Surrogate-model predictions for known or invented materials (not first-principles results).

Bi2TeS2 [No. 160], F(Te) | ML-r2SCAN+rVV10 with HSE06 band edges (remark: further charges may be stable) | ε(+/0) − E_v 1.2 eV
SrYCuSe2S [No. 63], Au(S) | ML-r2SCAN with HSE06 band edges (remark: further charges may be stable) | ε(+/0) − E_v 0.7 eV